Approximate values from a learned model for possibly hypothetical materials (not calculations).

ML-r²SCAN run on Cu with Fe in solid solution (800 K) finished: free energy of segregation to grain boundaries = -0.1 eV
ML-r²SCAN run on Sb in Cu at 750 K finished: free energy of segregation to grain boundaries = -0.7 eV
ML-r²SCAN run on Cu with F in solid solution (450 K) finished: free energy of segregation to grain boundaries = -1.0 eV
ML-r²SCAN run on Ba in Co at 800 K finished: free energy of segregation to grain boundaries = -2.2 eV
ML-r²SCAN run on Se in Ni at 650 K finished: free energy of segregation to grain boundaries = -0.9 eV
ML-r²SCAN run on V in W at 650 K finished: free energy of segregation to grain boundaries = -0.2 eV
ML-r²SCAN run on B in Al at 500 K finished: free energy of segregation to grain boundaries = -0.8 eV
ML-r²SCAN run on Ru with Li in solid solution (550 K) finished: free energy of segregation to grain boundaries = -0.5 eV
ML-r²SCAN run on Al with Hg in solid solution (700 K) finished: free energy of segregation to grain boundaries = -0.4 eV
ML-r²SCAN run on Al with Ba in solid solution (500 K) finished: free energy of segregation to grain boundaries = -2.3 eV
ML-r²SCAN run on Ru with In in solid solution (700 K) finished: free energy of segregation to grain boundaries = -0.7 eV
ML-r²SCAN run on Ti with Mg in solid solution (450 K) finished: free energy of segregation to grain boundaries = -0.2 eV